Crystal, Theory, Remark, Result
Ga0.0625In0.9375P/Ga0.6875Al0.3125As heterojunction on GaAs(001), ML-HSE06 + SOC, this method failed a lab check, VBO (In0.9375Ga0.0625P relative to Al0.3125Ga0.6875As) -0.14 eV
Hf(10-10) contact to single-layer MoSSe (Se side down), ML-r2SCAN+rVV10, -, unrelaxed W_sep 2.22 J/m2